# Values estimated by a neural network for possibly hypothetical materials (not calculations)

amorphous Ag23Sr10Si15Se52 / ML-r2SCAN+rVV10 (remark: a learned potential made the glass) / Young's modulus 30.8 GPa
Y3MgAu2 [Pmc21] / ML-DFT (r2SCAN) / estimated band gap 0.00 eV
TiN(110)–monolayer WSe2 interface / ML-r2SCAN+rVV10 with HSE06 band edges (remark: this method failed a lab check) / electron barrier 0.41 eV
Hf1 N6 Sr7 [Pbcn], nitrogen antisite on the strontium site, in the growth that favours it most / ML-r2SCAN with HSE06 band edges (remark: further charges may be stable) / formation energy with Fermi level in mid gap 3.69 eV
Y6Mn3Co3Te4Se8 [I-42m] / ML-r2SCAN+rVV10 / energy of formation -1.37 eV per atom
Fe1 S2 Zn1 [P-4m2], hydrogen at an interstitial site, in the growth that favours it most / ML-r2SCAN+rVV10 with HSE06 band edges (remark: further charges may be stable) / formation energy with Fermi level in mid gap 1.84 eV
Mn2NbTe4 [Fd-3m] / ML-DFT (r2SCAN) / bulk modulus 47.8 GPa
Gd [P63/mmc], dilute Y solute / ML-DFT (r2SCAN) / heat of solution from its element 0.18 eV